Predictions of a model fitted to DFT:

With ML-r²SCAN+rVV10, we obtain for Mo(110) on GaPO4(01−12) (berlinite structure) (remark: this method failed a lab check) an interfacial work of separation of 1.91 J/m².
Calculations on Ca7ZrTi8O16 (P4mm, No. 99) with ML-r2SCAN yield a ΔE_f of -2.93 eV per atom.
With ML-r²SCAN+rVV10, we obtain for HfS2 monolayer in contact with Ta2Se an unrelaxed interfacial cleavage energy of 0.38 J/m².
Calculations on K3V3Si2O13 (P-1, No. 2) with ML-HSE06 yield an estimated energy gap of 4.68 eV.
With ML-r2SCAN, we obtain for Mn3In4Pd14 (Im-3m) a G-modulus of 49 GPa.
With ML-r2SCAN, we obtain for RuPd3Pt4 (I4/mmm, No. 139) an incompressibility of 236 GPa.
Calculations on Ti2VO4 (Fdd2) with ML-r²SCAN+U and HSE06 yield a static dielectric constant of 16.3.
With an ML model of a dielectric-dependent hybrid + SOC, we obtain for the SrSn0.5Ti0.5O3/Ca0.5Pb0.5ZrO3 heterojunction, (001) orientation, at the in-plane lattice constant of SrTiO3 (remark: this method failed a lab check) a valence band offset ΔE_v (positive if lower in Ca0.5Pb0.5ZrO3) of -1.53 eV.
With an ML model of the study of adsorption in HSE06 (starting from r²SCAN's structures), we obtain for a Mg4NiMn3O8(011) slab (C222, No. 21) an OH adsorption energy (HSE06) of 0.14 eV.
Calculations on CdMg2Cl6 (C2/m, No. 12) with ML-HSE06 yield an estimated energy gap of 5.64 eV.
Calculations on the a-TiZrO4–MoS2 monolayer interface with ML-r²SCAN with hybrid band edges (remark: a learned potential made the glass; this method failed a lab check) yield a conduction band offset ΔE_c (positive if lower in MoS2) of 1.00 eV.
Calculations on GaZr4Se8 (R-3m) with ML-PBEsol yield an incompressibility of 30.1 GPa.
With ML-r²SCAN+rVV10, we obtain for NiSn2O2Cl2 (C2/m, No. 12) a ΔE_f of -1.27 eV per atom.
With ML-DD-r²SCANH with spin-orbit coupling, we obtain for C4H5O2N3 (P21, No. 4) an estimated energy gap of 6.54 eV.
Calculations on LiTlPbO4 (Imma) with ML-HSE06 yield an estimated energy gap of 1.96 eV.
Calculations on a Mg3CrHf2N6(110) slab (C2/m, No. 12) with ML-r2SCAN yield a work function of 4.00 eV.
With an ML model of the study of a defect (r²SCAN, against HSE06's band edges, with one trapped carrier's self-interaction removed), we obtain for Zn on Cu's site in LiCuP2N4 (I-4) (remark: further charges may be stable) an E_form (mid-gap Fermi level, growth conditions favoring the defect) of 1.09 eV.
Calculations on LiSrGa4 (P-6m2, No. 187) with ML-r2SCAN yield a ΔE_f of -0.44 eV per atom.
With ML-r2SCAN, we obtain for Hf-doped Au at 550 K an intergranular segregation free energy of -0.18 eV.
Calculations on LiHgAsO4 (Pnma, No. 62) with ML-r2SCAN (remark: without LO-TO splitting) yield a highest optical phonon frequency at Γ of 853 cm-1.
With ML-HSE06, we obtain for Si_Ga in ZnInGaO4 (R3m, No. 160) (remark: further charges may be stable) an E(0/+1) - E_VBM of 3.00 eV.
Calculations on V_S in Ag2HgSnS4 (I-42m, No. 121) (at the defect's most favorable μ limit) with ML-r²SCAN+rVV10 with HSE06 band edges (remark: further charges may be stable) yield a defect formation energy E^f for a mid-gap Fermi level of 1.25 eV.
Calculations on Tl2Y2PaSe6 (C2/m) with ML-r²SCAN and r²SCAN+rVV10 yield a static dielectric constant of 15.9.
Calculations on the (112) surface of FeIrTl5 (P4/mmm) with ML-r2SCAN yield a γ_surf of 0.44 J/m².